| Crystal | Symmetry | Method | Spectral position of the reflectivity minimum [nm] |
|---|---|---|---|
| Cr2PSe6 | P-31m, trigonal | ML-r2SCAN+rVV10 | 630 |